Surrogate-model predictions (not calculations)

amorphous Ge55Hf45 oxide was studied in ML-r2SCAN with HSE06's shift (remark: a learned potential made the glass; this method failed a lab check), where its estimated Tauc gap equals 5.0 eV.
Within ML-r2SCAN, quasi-harmonic to first order, Mg2AgAu (space group Fm-3m) is found to have a mean linear thermal expansion at 300 K by r2SCAN of 20 10⁻⁶/K.
an Al₀.₇₅Ga₀.₂₅As₀.₃₇₅P₀.₆₂₅/GaAs₀.₆₈₇₅P₀.₃₁₂₅ heterostructure (substrate: GaAs(001)) was studied in ML-HSE06 with spin–orbit coupling (remark: this method failed a lab check), where its hole barrier from the first layer into the second equals -0.5 eV.
Within ML-r2SCAN with HSE06 band edges, the point defect V_Ca in SnCa₄As₄ (space group Cc, no. 9) (remark: further charges may be stable) is found to have a transition level above valence band (0/-1) of 0.2 eV.
Within ML-r2SCAN meta-GGA, the point defect V_Ga⁰ in Ga₄Mg₃Ca₂ (space group Cmce, no. 64) (Ga-rich) is found to have a formation energy of 1.1 eV.
Within ML-r2SCAN meta-GGA, beryllium in cobalt at 600 K is found to have a free energy of segregation to grain boundaries of -0.3 eV.
A neutral Cu vacancy in Cu2NaS3 (space group Fdd2) (Cu-rich) was studied in ML-r2SCAN meta-GGA, where its formation energy equals 1.2 eV.
thallium in tantalum at 600 K was studied in ML-r2SCAN meta-GGA, where its free energy of segregation to grain boundaries equals -0.5 eV.
In₈Se (space group C2, no. 5) was studied in ML-HSE06 hybrid DFT, where its estimated band gap equals 0.0 eV.
AuPtSc₂ (space group P4/mmm, no. 123) was studied in ML-r2SCAN meta-GGA, where its bulk modulus equals 132 GPa.
melt-quenched amorphous 60.1SiO₂–21Al₂O₃–18.9Y₂O₃ (mol%) was studied in ML-r2SCAN meta-GGA (remark: a learned potential made the glass), where its estimated gap with tail states equals 4.6 eV.
Within ML-r2SCAN+rVV10, C₉H₁₃N₃O₄ (space group P-1, no. 2) is found to have a hole mass of 9 m_e.
Within ML-r2SCAN+rVV10, the ZnI₂O₆ bilayer (remark: this method failed a lab check) is found to have a work of separation of 0.78 J/m².
EuHAt (space group P4/nmm, no. 129) (at 300 K) was studied in ML-r2SCAN meta-GGA, where its isotopically pure lattice thermal conductivity equals 2.2 W/(m K).
the Mn₂U (21-30) surface (space group P6₃/mmc, no. 194) was studied in ML-r2SCAN meta-GGA, where its surface energy equals 1.8 J/m2.
Within ML-r2SCAN+U, V₅Zr₃O₁₆ (space group Cm, no. 8) is found to have a formation energy of -2.9 eV/atom.
the MnHfB (11-24) surface (space group P6₃/mmc, no. 194) was studied in ML-r2SCAN meta-GGA, where its surface energy equals 2.4 J/m2.
Sr₃CaGe₄Au₄ (space group R3m, no. 160) was studied in ML-r2SCAN meta-GGA, where its bulk modulus equals 60 GPa.
the In₇LuSe₂₀ (010) surface (space group Cm, no. 8) was studied in ML-r2SCAN+rVV10, where its surface energy equals 0.5 J/m2.
The point defect Te_I in NI (space group Pca2₁, no. 29) (in the growth that favours it most) was studied in ML-r2SCAN+rVV10 with HSE06 band edges (remark: further charges may be stable), where its formation energy with Fermi level in mid gap equals 0.9 eV.
a cubic GaP(110)/monoclinic BiVO₄(010) stack was studied in ML-r2SCAN+rVV10 with HSE06 band edges, where its valence offset (film less substrate) equals 2.1 eV.
Within ML-r2SCAN meta-GGA, CaY4ReIr2AlH24 (space group R3m) is found to have a hole mass of 5 m_e.
Within ML-r2SCAN+rVV10 with HSE06 band edges, a cubic PbF₂(111)/hexagonal WSe₂(0001) stack is found to have a valence offset (film less substrate) of -2.3 eV.
V3O7(OLi) (space group P21/m) was studied in ML-r2SCAN+rVV10 (remark: without LO-TO splitting), where its highest zone-center phonon equals 1088 cm-1.
Within ML-HSE06 hybrid DFT, melt-quenched amorphous 64.9SiO₂–27.7Y₂O₃–7.4Al₂O₃ (mol%) (remark: a learned potential made the glass) is found to have an estimated gap with tail states of 5.7 eV.
The point defect N_Si in SrSi₆ON₈ (space group Imm2, no. 44) (in the growth that favours it most) was studied in ML-r2SCAN with HSE06 band edges (remark: further charges may be stable), where its formation energy with Fermi level in mid gap equals 7.4 eV.
melt-quenched amorphous Mg₁₉Si₉Se₅₀Te₂₂ was studied in ML-r2SCAN with HSE06's shift (remark: a learned potential made the glass; this method failed a lab check), where its estimated Tauc gap equals 1.4 eV.
Within ML-r2SCAN+rVV10, amorphous Zr10Hf90 (remark: a learned potential made the glass) is found to have a Young's modulus of 84 GPa.
Within ML-r2SCAN meta-GGA, ScPd2Ga on Si(111), with segregated Au is found to have an interface energy of 0.2 J/m².
Within ML-r2SCAN meta-GGA, SiNH (space group P3, no. 143) is found to have a mean linear thermal expansion at 300 K of 9 ppm/K.
A neutral Rh vacancy in Li2Si4Ir3Rh3 (space group P-1) (Rh-rich) was studied in ML-r2SCAN meta-GGA, where its formation energy equals 1.7 eV.
Within ML-r2SCAN+rVV10, the CdHgS₂ (010) surface (space group Pna2₁, no. 33) is found to have a surface energy of 0.4 J/m2.